Task: estimate the ML-r²SCAN result for Al12In3Ni6IrRh2 (R-3m).
Answer: E_f -0.60 eV atom⁻¹

Task: estimate the ML-r²SCAN result for Co4CuInGe (P4/mmm, tetragonal).
Answer: E_f 0.10 eV atom⁻¹

Q: What does ML-r²SCAN give for SrInSiN3 (Cc, monoclinic)?
A: The E_f is -0.92 eV atom⁻¹.

Task: estimate the ML-vdW-DF3-opt2 result for ordered LiBr0.25Cl0.75 (Pm-3m, cubic).
Answer: E_f -1.87 eV atom⁻¹